Estimates, from a fitted model

Columns: ML-estimated formation enthalpy [eV/atom]; ML-estimated Debye θ [K]
K₂CrS₄ is -1.0 208
TeMn₂ is -0.23 213
V₂Sr₂CuO₈ is -2.6 379
LaCBr is -1.3 196
Mn₂.₉₉Ca₀.₀₁N₁.₉₅ is -0.41 511
Na₃Sr₆Nb₅O₂₀ is -3.0 431
WS₃ is -0.53 212
HS is -0.12 220